Approximate values from a learned model for possibly hypothetical materials

W7Ti2N10 in Pm, no. 6 | ML-r2SCAN | compression modulus: 341 GPa
KRa4Be4V2O6(BO3)4ICl2 in P42nm | ML-PBEsol | compression modulus: 48 GPa